Ge1 S6 Se2 (P21/c), (011) facet by ML-r2SCAN => valence band maximum below the vacuum level 6.11 eV
Gd2 Ge1 Mg1 O6 (P21/c), (112) facet by ML-r2SCAN => valence band maximum below the vacuum level 6.45 eV
Ga2Se5 (C2/m), (201) surface by ML-r²SCAN+rVV10 => valence band maximum below the vacuum level 5.65 eV
O7 Se1 W2 (Pmn21), (010) facet by ML-r²SCAN+rVV10 => valence band maximum below the vacuum level 7.79 eV